Estimated by a model fitted to DFT

Task: estimate the ML-predicted HSE06 result for a nearest-neighbor pair of Lu on the In site and Ca replacing an In atom in crystalline InGaZnO4, with Ga and Zn ordered in rows.
Answer: neutral-state association energy 0.14 eV

Q: What does ML-HSE06 give for Ge on W's site next to interstitial Cl in bulk 2H-WS2 (remark: shallow levels aren't counted)?
A: The thermodynamic charge transition level (0/-1) from the valence band is 0.14 eV.

Task: estimate the ML-estimated HSE06 result for Sn on Zn's site next to Y on Zn's site in wurtzite ZnO.
Answer: binding energy (positive if they attract) (Sn_Zn(+2) + Y_Zn(+1) → Sn_Zn–Y_Zn(+3)) -0.84 eV

Task: estimate the estimated HSE06 result for the Fe_Hf-Sn_Hf pair in HfSiO4 (space group I41/amd) (remark: shallow levels aren't counted).
Answer: ε(-1/-2) above the valence band maximum 4.19 eV

Task: estimate the ML-predicted HSE06 result for Mo on the Al sublattice and Fe occupying one Al site side by side in α-Al2O3 (space group R-3c).
Answer: binding energy (positive if they attract) (Fermi level at mid-gap) 0.7 eV

Q: What does surrogate r2SCAN give for In_C–V_C pair in the 0 charge state in 3C-SiC?
A: The migration enthalpy is 6.65 eV.

Q: What does surrogate r2SCAN give for Ar migration by the interstitial mechanism in Ga2O3 (space group C2/m) (β-phase, charge +2)?
A: The energy barrier for diffusion (excluding formation) is 0.86 eV.

Task: estimate the ML-estimated HSE06 result for the H_i defect paired with substitutional Ga on the N site at nearest-neighbour distance in w-AlN.
Answer: binding energy (positive if they attract) (Ga_N(-2) + H_i(-1) → Ga_N–H_i(-3)) -0.53 eV

Task: estimate the ML-HSE06 result for the first-neighbour pair formed by Hf on the Ge sublattice and an extra C atom between lattice sites in quartz-type GeO2.
Answer: binding energy (Fermi level at mid-gap) 0.51 eV

Task: estimate the ML-HSE06 result for Se hopping via vacancies in BN (space group P63/mmc) (hexagonal, on N's site, paired with a vacancy of N, charge -2).
Answer: long-range migration barrier 5.91 eV

Task: estimate the estimated HSE06 result for a single S atom replacing Si immediately neighbouring Sc occupying one Si site in silicon.
Answer: defect-pair binding energy for S_Si(+1) + Sc_Si(-1) → S_Si–Sc_Si(0) 1.57 eV

Task: estimate the estimated HSE06 result for the In interstitial with charge +3 in rhombohedral LiTaO3.
Answer: migration energy 2.4 eV